Estimates for ideal, clean interfaces

{"compound": "TaN (100) (Fm-3m)/SrMg2As2 (0001) (P-3m1) interface", "method": "estimated r2SCAN+rVV10", "remark": "this method failed a lab check: work of separation", "W_sep [J/m²]": 1.2}
{"compound": "Cd (0001) (P6_3/mmc)/CaGe2O5 (10-1) (P-1) interface", "method": "estimated r2SCAN+rVV10", "remark": "this method failed a lab check: work of separation", "W_sep [J/m²]": 0.8}
{"compound": "YB2 (10-11) (P6/mmm)/Nb (100) (Im-3m) interface", "method": "estimated r2SCAN+rVV10", "W_sep [J/m²]": 3.5}
{"compound": "ThP (100) (Fm-3m)/SrZrO3 (100) (Pm-3m) interface", "method": "estimated r2SCAN+rVV10", "remark": "this method failed a lab check: work of separation", "W_sep [J/m²]": 2}
{"compound": "P6/mmm FeSn(0001) on P21/m Pt6Si5(001)", "method": "estimated r2SCAN+rVV10", "W_sep [J/m²]": 3.1}
{"compound": "Bi4Se3 (0001) (R-3m)/VRh3 (100) (Pm-3m) interface", "method": "estimated r2SCAN+rVV10", "W_sep [J/m²]": 2.8}
{"compound": "NbN (10-10) (P-6m2)/As2S3 (010) (P2_1/c) interface", "method": "estimated r2SCAN+rVV10", "remark": "this method failed a lab check: work of separation", "W_sep [J/m²]": 0.3}
{"compound": "RbHoS2 (10-14) (R-3m)/As2Se3 (010) (P2_1/c) interface", "method": "estimated r2SCAN+rVV10", "W_sep [J/m²]": 0.3}
{"compound": "Bi2Ru2O7 (110) (Fd-3m)/Nb (110) (Im-3m) interface", "method": "estimated r2SCAN+rVV10", "W_sep [J/m²]": 4.6}
{"compound": "Fm-3m Cu(111) on Pm-3m ErMg(100)", "method": "estimated r2SCAN+rVV10", "W_sep [J/m²]": 2.8}
{"compound": "MgAg (110) (Pm-3m)/Sr2TiO4 (001) (I4/mmm) interface", "method": "estimated r2SCAN+rVV10", "remark": "this method failed a lab check: work of separation", "W_sep [J/m²]": 0.8}
{"compound": "P4/nmm TaMoN(001) on P4/mmm TiAlN2(110) [rock salt (100)]", "method": "estimated r2SCAN+rVV10", "W_sep [J/m²]": 3}
{"compound": "NbAu2 (11-20) (P6/mmm)/CuAu (110) (P4/mmm) interface", "method": "estimated r2SCAN+rVV10", "W_sep [J/m²]": 3.4}
{"compound": "I4/mmm Y2BiO2(101) on Pm-3m YMg(110)", "method": "estimated r2SCAN+rVV10", "W_sep [J/m²]": 1.6}
{"compound": "Sc2C (01-11) (P-3m1)/BaSe (100) (Fm-3m) interface", "method": "estimated r2SCAN+rVV10", "remark": "this method failed a lab check: work of separation", "W_sep [J/m²]": 0.7}
{"compound": "P-6c2 BaTiSi3O9(0001) on Fd-3m Si(111)", "method": "estimated r2SCAN+rVV10", "W_sep [J/m²]": 2.5}